Predictions of a model fitted to DFT (not first-principles results)

When the Si(001)–TiFe interface is calculated with ML-r2SCAN with HSE06 band edges (remark: this method failed a lab check), the p-type Schottky barrier is 0.74 eV.

We ran ML-r2SCAN with HSE06 band edges on the AlN(10-10)–Ti3Cu4 interface (remark: this method failed a lab check) and found that its p-type Schottky barrier is 3.20 eV.

We ran ML-r2SCAN with HSE06 band edges on the Si(001)–VNi2 interface, with interfacial Hf (remark: this method failed a lab check) and found that its p-type Schottky barrier is 0.63 eV.

When the Si(001)–TaNi2 interface, with interfacial Ag is calculated with ML-r2SCAN with HSE06 band edges (remark: this method failed a lab check), the p-type Schottky barrier is 0.58 eV.